According to ML-r²SCAN, AuAlTeO6 (space group Pc) has a density ρ of 7.47 g cm⁻³.
At the ML-r²SCAN level, ScZrSn (space group P4/nmm) shows a density ρ of 5.94 g cm⁻³.